Properties predicted by machine learning for possibly hypothetical materials

ML-DFT-r2SCAN run on CaCu7O8 (21-30) surface (space group P3m1, no. 156) finished: surface energy σ = 0.9 J m⁻²